Formula; Method; Remark; n-type barrier height [eV]
Ag3Sn on AlN(000-1); ML-r2SCAN with HSE06 band edges; this method failed a lab check; 3.7
V3Pd on GaSb(110); ML-r2SCAN with HSE06 band edges; this method failed a lab check; 0.3
ZrGa on AlN(0001); ML-r2SCAN with HSE06 band edges; this method failed a lab check; 2.3
ZrOs on Si(001), with segregated Pt; ML-r2SCAN with HSE06 band edges; this method failed a lab check; 0.4
PtGe on Ge(110); ML-r2SCAN with HSE06 band edges; this method failed a lab check; 0.7
WP2 on diamond(001); ML-r2SCAN with HSE06 band edges; this method failed a lab check; 4.2
CuZn/AlGaAs₂(001) Schottky contact; ML-r2SCAN with HSE06 band edges; this method failed a lab check; 1.0
NbIr₃/diamond(110) Schottky contact; ML-r2SCAN with HSE06 band edges; this method failed a lab check; 4.3